| Crystal | Method | Remark | Schottky barrier Φn [eV] |
|---|---|---|---|
| Zr2Cu/GaN(000-1) Schottky contact | ML-r2SCAN with HSE06 band edges | this method failed a lab check | 0.17 |
| Pd2Ge on diamond(110) | ML-r2SCAN with HSE06 band edges | this method failed a lab check | 4.09 |